Estimated by a model fitted to DFT

P21/c Pd7Se2(001) on P63/mcm Hf5Ge3(10-10); ML-predicted r²SCAN+rVV10; interfacial work of separation 4.07 J m-2
Fm-3m TiN(100) on I4/mcm Ni2B(101); ML-predicted r²SCAN+rVV10; interfacial work of separation 2.36 J m-2
Sc₅Si₃(0001) deposited on TbMg(110); ML-predicted r²SCAN+rVV10; interfacial work of separation 1.84 J m-2
V-terminated SrVO₃(001)–Ir(111) interface; ML-predicted r²SCAN+rVV10 (remark: this method has passed no lab check, and failed one on pairs that react); interfacial work of separation 1.76 J m-2
Hf₃Ge₂(110) deposited on Nb₃Al₂C(110); ML-predicted r²SCAN+rVV10; interfacial work of separation 4.47 J m-2
PbBr₂(001) deposited on TlAgTe(100); ML-predicted r²SCAN+rVV10; interfacial work of separation 0.47 J m-2
Co₂MnSn(100) deposited on IrAs₃(100); ML-predicted r²SCAN+rVV10 (remark: this method failed a lab check: work of separation); interfacial work of separation 3.04 J m-2
Mo₃Si(110) deposited on PbTi₃O₇(100); ML-predicted r²SCAN+rVV10 (remark: this method failed a lab check: work of separation); interfacial work of separation 1.88 J m-2
CoGe₂(111) deposited on SnSe(100) [Pnma]; ML-predicted r²SCAN+rVV10 (remark: this method failed a lab check: work of separation); interfacial work of separation 0.64 J m-2
Pbcn FeAl3Si2(001) on P63/mmc Mg(10-11); ML-predicted r²SCAN+rVV10; interfacial work of separation 1.9 J m-2
Ni₃Sn₄(100) deposited on AcOBr(001); ML-predicted r²SCAN+rVV10 (remark: this method failed a lab check: work of separation); interfacial work of separation 0.44 J m-2
HfGe₂(010) deposited on Pd₄Se(110); ML-predicted r²SCAN+rVV10; interfacial work of separation 3.78 J m-2
Sr₂NI(101̄4) deposited on CuCrO₂(11̄02); ML-predicted r²SCAN+rVV10; interfacial work of separation 0.9 J m-2
quartz-structured SiO₂(0001)–Sr(001) interface; ML-predicted r²SCAN+rVV10 (remark: this method failed a lab check: a work of adhesion's change between two substrates); interfacial work of separation 0.32 J m-2
N-terminated tungsten carbide-structured TaN(0001)–Sr(111) interface; ML-predicted r²SCAN+rVV10 (remark: this method has passed no lab check, and failed one on pairs that react); interfacial work of separation 3.58 J m-2
NiAl(110) deposited on TiC(100); ML-predicted r²SCAN+rVV10; interfacial work of separation 2.3 J m-2
CaO(001)–Ce(111) interface; ML-predicted r²SCAN+rVV10 (remark: this method failed a lab check: a work of adhesion's change between two substrates); interfacial work of separation 1.01 J m-2
HfSiS(001) deposited on SiO₂(001) [I4̄2d]; ML-predicted r²SCAN+rVV10 (remark: this method failed a lab check: work of separation); interfacial work of separation 1.32 J m-2
Pm-3m TbMg(110) on P-6m2 NbN(10-10); ML-predicted r²SCAN+rVV10; interfacial work of separation 2.94 J m-2
R-3c Ba3W2O9(01-12) on Pca21 HfO2(110); ML-predicted r²SCAN+rVV10; interfacial work of separation 0.99 J m-2
Pmn21 Cu2MgSiSe4(110) on C2/m HgCdO2(100); ML-predicted r²SCAN+rVV10; interfacial work of separation 0.76 J m-2
Ti₃B₄(001) deposited on Zr₅Si₃(101̄0); ML-predicted r²SCAN+rVV10; interfacial work of separation 3.36 J m-2
NaBr(110) deposited on SrCuAs(101̄0); ML-predicted r²SCAN+rVV10; interfacial work of separation 0.43 J m-2
BP(110) deposited on Ba₂PCl(101̄4); ML-predicted r²SCAN+rVV10; interfacial work of separation 0.93 J m-2